Compound	Symmetry	Case	Method	Remark	Change of net moment [μB]
Sr2Se2P2OF2	I4/mmm, #139	neutral vacancy on the Se sublattice, Se-rich growth conditions	ML-r2SCAN meta-GGA	-	0.0
Ba2Rh	Pnma	neutral Ba vacancy, Ba-rich	ML-r2SCAN meta-GGA	-	0.0
Ca2MgS3	Pnma	neutral S vacancy, S-rich	ML-r²SCAN+rVV10	-	0.0
B4AsP3	Amm2	neutral As vacancy, As-rich	ML-r²SCAN+rVV10	-	1.0
Nb2B	Pnma, #62	neutral vacancy on the Nb sublattice, Nb-rich growth conditions	ML-r2SCAN meta-GGA	-	0.0
YSc2Rh	Cmcm, #63	neutral vacancy on the Sc sublattice, Sc-rich growth conditions	ML-r2SCAN meta-GGA	-	-0.3
La3Rh4Ge4	I-43m, #217	neutral vacancy on the La sublattice, La-rich growth conditions	ML-r2SCAN meta-GGA	-	0.0
Ca3Ni	Cmcm	neutral Ni vacancy, Ni-rich	ML-r2SCAN meta-GGA	-	0.0
Mg2ZnAs2	I41/acd	neutral As vacancy, As-rich	ML-r²SCAN+rVV10	-	0.9
Rh3Ge7	Im-3m, #229	neutral vacancy on the Ge sublattice, Ge-rich growth conditions	ML-r2SCAN meta-GGA	-	0.0
Sr2PdCu3Sb4	P-4m2, #115	neutral vacancy on the Pd sublattice, Pd-rich growth conditions	ML-r2SCAN meta-GGA	-	0.0
Dy2Hf3O4	P-3m1	neutral Dy vacancy, Dy-rich	ML-r2SCAN meta-GGA	4f moments left out	0.0
AgGdO2	R-3m, #166	neutral vacancy on the O sublattice, O-rich growth conditions	ML-r2SCAN meta-GGA	-	0.0
Ca2Ta4C5	P-3m1, #164	neutral vacancy on the Ca sublattice, Ca-rich growth conditions	ML-r2SCAN meta-GGA	-	0.0
V3Ga2	P4/mbm, #127	neutral vacancy on the Ga sublattice, Ga-rich growth conditions	ML-r2SCAN meta-GGA	-	0.0
C4H20MnAs4Te2	C2/c	neutral C vacancy, C-rich	ML-r²SCAN+rVV10	-	0.0
lutetium oxyselenide	P-3m1, #164	neutral vacancy on the Se sublattice, Se-rich growth conditions	ML-r2SCAN meta-GGA	-	0.0
YTh4CdAs4	I4/m, #87	neutral vacancy on the As sublattice, As-rich growth conditions	ML-r2SCAN meta-GGA	-	0.0
TaSiSe	P-6m2, #187	neutral vacancy on the Ta sublattice, Ta-rich growth conditions	ML-r²SCAN+rVV10	-	0.0
Rh3Sb2Se2	C2/m, #12	neutral vacancy on the Rh sublattice, Rh-rich growth conditions	ML-r2SCAN meta-GGA	-	0.0
AgCdVO4	Pnma, #62	neutral vacancy on the vanadium sublattice, V-rich growth conditions	ML-r2SCAN meta-GGA	-	1.1
Zn3Pd4As4	Immm, #71	neutral vacancy on the As sublattice, As-rich growth conditions	ML-r2SCAN meta-GGA	-	0.0
Al2GeO5	Pnnm, #58	neutral vacancy on the Al sublattice, Al-rich growth conditions	ML-r2SCAN meta-GGA	-	1.0
Ca2Cu3O5	Cmmm	neutral O vacancy, O-rich	ML-r2SCAN meta-GGA	-	0.0